Machine-learning estimates, not calculations

β-Ga$_2$O$_3$ in C2/m, $\mathrm{N_{O}}$-$\mathrm{Al_{Ga}}$ / ML-estimated HSE / association energy (> 0 is attractive) for ($\mathrm{Al_{Ga}}$-$\mathrm{N_{O}}$)$^{0}$ formed from $\mathrm{Al_{Ga}}^{0}$ + $\mathrm{N_{O}}^{0}$ -0.21 eV
4H-SiC in P63mc, La on C's site next to Ti on Si's site / surrogate HSE / association energy (> 0 is attractive) for ($\mathrm{La_{C}}$-$\mathrm{Ti_{Si}}$)$^{2+}$ formed from $\mathrm{La_{C}}^{2+}$ + $\mathrm{Ti_{Si}}^{0}$ 1.2 eV